Values estimated by a neural network (not first-principles results)

LaSi12H12 [P31c] / ML-r²SCAN / electron effective mass along [001] 1.2 m0
Ta2N [R-3m] / ML-r²SCAN / minimum reflectance of the dip 47 %
Cs2CaH4 [I4/mmm] / ML-r²SCAN / α_e 2.3
Zn2Bi2H5F5 [C2/c] / ML-r²SCAN / pressure derivative of the band gap -92 meV/GPa
SrMg7Sc7AlF40 [C2221] / ML-r²SCAN / lower limit of lattice thermal conductivity 1.5 W/mK
Ag2InFeTe4 [I-42m] / ML-r2SCAN+rVV10 / elastic stiffness constant C13 41 GPa
Sc2Zn2Ga3CuPt2 [C2/m] / ML-r²SCAN / absorptive part of the interband relative permittivity at 1 eV 37
TaNiAu2 [P4/mmm] / ML-r²SCAN / absorptive part of the interband relative permittivity at 3 eV 13